Output of a DFT surrogate for real and hypothetical materials (not calculations).

According to ML-r2SCAN+rVV10 with HSE06 band edges, fcc Cu(100) on orthorhombic As$_2$O$_5$(101) (remark: this method failed a lab check) has a φ$_{Bn}$ of 0.47 eV. At the ML-r2SCAN level, PTaON glass (17.7 at.% P, 15.7 at.% Ta, 33.3 at.% O and 33.3 at.% N) (remark: a learned potential made the glass) shows a low-frequency dielectric constant of 13.8. At the ML-r2SCAN level, Zn$_3$CrO$_6$ [No. 113] shows a shear elastic modulus of 33.1 GPa. At the ML-r2SCAN level, Ca3La2InPt2 [P-3m1] shows a heat of formation of -0.77 eV per atom. At the ML-r2SCAN+U level, V3SnFe2O9 [P63/mmc] shows a predicted energy band gap of 0.40 eV. At the ML-r2SCAN level, KNaAgF$_6$ [No. 5] shows a static dielectric constant of 5.54. At the ML-r2SCAN+rVV10 level, P4132 Ta3Al2C(100) on I4/mmm K2MgH4(001) (remark: this method failed a lab check) shows a work of separation of 1.18 J/m². At the ML-r2SCAN+rVV10 level, an ordered Sr$_{0.5}$Ca$_{0.5}$AgP(10$\bar{1}$3) slab [No. 164] (from the bulk band edges) shows a valence band maximum below the vacuum level of 2.83 eV. At the ML-r2SCAN level, Cu2PdZn3 [Immm] shows a shear elastic modulus of 40.9 GPa. At the ML-r2SCAN level, a BaCuZnGa$_2$(100) slab [No. 119] shows a γ$_{surf}$ of 0.81 J/m². At the ML-r2SCAN level, an In$_2$NiPt$_6$Rh$_3$(001) slab [No. 69] shows an E$_{vac}$ − E$_F$ of 4.83 eV. According to ML-r2SCAN+rVV10, Cs$_2$MoO(O$_2$)F$_4$ [No. 2] has a heat of formation of -2.50 eV per atom. According to ML-r2SCAN, a Ta$_3$Tl gate on SiO$_2$ (remark: a learned potential made the glass) has an ideal work of separation with unrelaxed surfaces of 0.65 J/m². According to ML-r2SCAN+U and HSE06, Ca$_3$Zn$_{12}$CuO$_{16}$ [No. 31] has a high-frequency relative permittivity of 3.75. According to ML-r2SCAN+U, the (111) surface of CsNiPO4·6H2O [F-43m] (from the bulk band edges) has a valence band maximum below the vacuum level of 5.67 eV. At the ML-r2SCAN+rVV10 level, amorphous Si58Al27Fe15 oxide (remark: a learned potential made the glass) shows a per-atom formation energy of -2.91 eV per atom. At the ML-r2SCAN level, Mg$_2$Cl$_3$F [No. 155] (temperature: 300 K) shows an isotopically pure lattice thermal conductivity of 4.1 W m-1 K-1. According to ML-r2SCAN+rVV10 with HSE06 band edges, the hexagonal CaIn$_2$P$_2$(0001)/tetragonal BaTiO$_3$(110) heterointerface has a valence band step from BaTiO$_3$ to CaIn$_2$P$_2$ of 3.06 eV. At the ML-r2SCAN+U level, Mn$_{17}$Fe$_{13}$O$_{40}$ [No. 2] shows a shear elastic modulus of 62 GPa. According to ML-r2SCAN, Ti$_{10}$RhSb$_5$ [No. 97] has an intraband plasma frequency of 1.90 eV. According to ML-DD-RSH-CAM, a Pb substitutional on Bi in Bi(HSeO$_3$)(SeO$_3$) [No. 9] (remark: further charges may be stable) has a (0/+1) level relative to the valence band maximum of 1.34 eV. At the ML-r2SCAN level, the In_Ba–Ba_In double antisite in Ba$_3$InAsP$_2$ [No. 64] (charge: 0) shows a site-exchange energy for two neighboring atoms of 2.47 eV. At the ML-r2SCAN level, In$_4$Ni$_9$Sn$_3$Au$_2$ [No. 12] shows a B$_0$ of 135 GPa. According to an ML model of the study of adsorption in HSE06+D4 (starting from r2SCAN's structures), a Sr$_2$NiTeO$_6$(010) slab [No. 14] has an energy of adsorption of CO from the D4-corrected HSE06 hybrid functional of -0.90 eV. At the ML-r2SCAN+U+rVV10 level, a Ba$_8$As$_3$PCl$_4$(0001) slab [No. 166] shows a γ$_{surf}$ of 0.46 J/m². At the ML-r2SCAN+rVV10 level, zinc-blende ZnTe(110)/tetragonal Sn(100) (remark: this method failed a lab check) shows a work of separation of 0.55 J/m². According to ML-r2SCAN with HSE06's shift, S-Bi-Te glass (13 at.% Bi and 9 at.% Te, balance S) (remark: a learned potential made the glass; this method failed a lab check) has a predicted optical band gap E$_g$ from the Tauc plot of 1.56 eV. According to ML-r2SCAN+rVV10 with HSE06 band edges, a Sb substitutional on Se in BaTb$_2$Se$_4$ [No. 62] (growth conditions giving the lowest defect formation energy) (remark: further charges may be stable) has an energy of defect formation with the Fermi level at the gap centre of 1.36 eV. According to ML-r2SCAN+rVV10, Rb$_2$CeNa$_2$Te$_4$ [No. 12] has a m$_h$* of 1.96 mₑ. According to ML-r2SCAN+rVV10, SrTiBi2 [R-3m] has a shear elastic modulus of 27.1 GPa. According to ML-r2SCAN+rVV10, Cd(0001) on rutile-type GeO$_2$(101) (remark: this method failed a lab check) has a work of separation of 0.85 J/m². According to ML-r2SCAN with HSE06's shift, zirconium lanthanum titanium hafnium oxide glass (Zr$_{0.37}$La$_{0.36}$Ti$_{0.16}$Hf$_{0.11}$O$_{1.82}$) (remark: a learned potential made the glass; this method failed a lab check) has a predicted optical band gap E$_g$ from the Tauc plot of 4.65 eV.